Estimates for ideal, clean interfaces

compound, theory, remark, work of separation per unit area [J m⁻²]
P6/mmm CoSn(10-10) on Fm-3m TiN(100), surrogate r2SCAN+rVV10, -, 1.8
body-centered tetragonal In(101)/orthorhombic Sr2Ta2O7(010), surrogate r2SCAN+rVV10, this method failed a lab check: work of separation, 0.48
AlB2-type YSi2(10-11)/orthorhombic BaCu2Se2(100), surrogate r2SCAN+rVV10, this method failed a lab check: work of separation, 1.79
orthorhombic BaTiO3(100)/cubic CsPbBr3(100), surrogate r2SCAN+rVV10, -, 1.06
rutile IrO2(100)/cubic CdTe(110), surrogate r2SCAN+rVV10, this method failed a lab check: work of separation, 1.2
anti-ThCr2Si2-type La2BiO2(101)/cubic Ir(100), surrogate r2SCAN+rVV10, -, 2.72
cubic CsPbCl3(100)/orthorhombic Sr2Sn(001), surrogate r2SCAN+rVV10, -, 1.17
I41/amd Sn(100) on R-3c AlF3(10-11), surrogate r2SCAN+rVV10, this method failed a lab check: work of separation, 0.25